Predictions of a model fitted to DFT:

Calculations on ML ZrS2 on a Ta2Se electrode with ML-r2SCAN+rVV10 with HSE06 band edges (remark: this method failed a lab check) yield an electron Schottky barrier of 0.3 eV.
Calculations on a film of amorphous Zn0.8B0.2O1.1 on Si with ML-r2SCAN with hybrid band edges (remark: a learned potential made the glass; this method failed a lab check) yield a conduction band offset (CBO, barrier for electrons) of -0.3 eV.